Machine-learning estimates, not calculations

When Sn(Si) diffusing via V(Si) in charge state 0 in SiC in F-43m (3C) is calculated with ML-predicted r2SCAN, the long-range migration barrier is 5.51 eV.

When Sb(i) in charge state +3 in Al2O3 (θ-phase) is calculated with ML-r2SCAN, the migration barrier is 1.68 eV.

When Cu on interstitial sites [+2] in BAs in F-43m (zinc-blende) is calculated with ML-r2SCAN, the migration barrier is 1.33 eV.

When vacancy-assisted Cl on O sites (with V_O) carrying total charge +1 in ZrO2 (tetragonal) is calculated with ML-estimated r2SCAN, the activation energy for migration is 2.57 eV.

We ran ML-r2SCAN on C on Co moving with a neighbouring V_Co in Co (hcp) and found that its diffusion barrier is 1 eV.

When migration of interstitial W in GeO2 in P3121 (α-quartz, charge +6) is calculated with ML-predicted r2SCAN, the migration energy is 1.71 eV.

We ran ML-r2SCAN on interstitially diffusing As [-1] in cuprite Cu2O and found that its kinetic barrier to long-range diffusion is 0.66 eV.

When Sb migration by the vacancy mechanism in C in Fd-3m (diamond-cubic, on C's site, paired with a vacancy of C, charge 0) is calculated with ML-HSE06, the activation energy for migration is 10.46 eV.

When mobile interstitial N [-1] in CdTe in F-43m (zinc-blende) is calculated with surrogate HSE06, the hopping barrier for long-range diffusion is 1.04 eV.

We ran surrogate r2SCAN on manganese migration by the vacancy mechanism in GaSb in F-43m (zinc-blende, on Ga's site, paired with a vacancy of Ga, charge -1) and found that its migration energy is 1.54 eV.

We ran ML-r2SCAN on the interstitial Mn atom, q = +2 in ZnSe (zinc-blende) and found that its energy barrier for diffusion (excluding formation) is 0.57 eV.

When P_i in charge state +3 in SiO2 in P3221 (α-quartz) is calculated with surrogate HSE06, the activation energy for migration is 0.99 eV.

We ran ML-predicted r2SCAN on Mn atom at an interstitial site carrying total charge +2 in germanium and found that its diffusion barrier is 0.51 eV.

We ran estimated r2SCAN on Sr on the Zn site paired with a Zn vacancy carrying total charge -2 in wurtzite ZnO and found that its long-range migration barrier is 1.44 eV.

We ran ML-estimated r2SCAN on Mo migration by the interstitial mechanism in SnO in P4/nmm (tetragonal, charge +2) and found that its energy barrier for diffusion (excluding formation) is 0.99 eV.

We ran estimated HSE06 on the P_O-V_O pair in the +1 charge state in hafnon, HfSiO4 and found that its diffusion barrier is 2.64 eV.

When the -2 state of Mo_Sn + V_Sn complex in SnO2 (rutile) is calculated with ML-r2SCAN, the long-range migration barrier is 3.77 eV.

When Pd_int with charge +4 in LaAlO3 in R-3c (rhombohedral) is calculated with estimated r2SCAN, the diffusion barrier is 2.72 eV.

When migration of the vanadium interstitial in bulk 2H-molybdenum disulfide (1+ charge state) is calculated with surrogate r²SCAN, the migration barrier is 1.19 eV.

When the +3 state of B on interstitial sites in Y2O3 (bixbyite) is calculated with ML-estimated r2SCAN, the migration barrier is 2.06 eV.

When the -4 state of Ni_Sc with a neighbouring V_Sc in bixbyite Sc2O3 is calculated with surrogate r2SCAN, the hopping barrier for long-range diffusion is 2.1 eV.

When the +3 state of interstitially diffusing La in rhombohedral LiTaO3 is calculated with estimated HSE06, the migration barrier is 2.96 eV.

We ran ML-predicted HSE06 on Co in interstitial configuration carrying total charge 0 in CaF2 in Fm-3m (fluorite-type) and found that its rate-limiting migration barrier is 1.15 eV.

We ran ML-predicted r2SCAN on Br interstitial with charge +3 in polar orthorhombic HfO2 and found that its kinetic barrier to long-range diffusion is 1.6 eV.

We ran ML-estimated r2SCAN on Au_i [+1] in InP in F-43m (zinc-blende) and found that its migration energy is 0.7 eV.

We ran ML-r2SCAN on Nb migration by the vacancy mechanism in Rh in Fm-3m (fcc, on Rh's site, paired with a vacancy of Rh) and found that its energy barrier for diffusion (excluding formation) is 1.8 eV.

When Se migration by the vacancy mechanism in In2O3 in Ia-3 (bixbyite, on O's site, paired with a vacancy of O, charge +2) is calculated with estimated r2SCAN, the diffusion barrier is 2.27 eV.

We ran surrogate r2SCAN on diffusing Ca interstitials in charge state +2 in BN (zinc-blende) and found that its migration barrier is 1.93 eV.

When interstitial I, q = +3 in Si3N4 (β-phase) is calculated with estimated r2SCAN, the migration barrier is 0.44 eV.

When N atom at an interstitial site carrying total charge +1 in Y3Al5O12 (garnet) is calculated with ML-predicted r2SCAN, the rate-limiting migration barrier is 1.09 eV.

We ran ML-HSE06 on Re migration by the vacancy mechanism in TiO2 in P42/mnm (rutile, on Ti's site, paired with a vacancy of Ti, charge -1) and found that its activation energy for migration is 2.47 eV.

We ran estimated r2SCAN on diffusing In interstitials carrying total charge +3 in Si2N2O in Cmc21 (orthorhombic) and found that its rate-limiting migration barrier is 1.05 eV.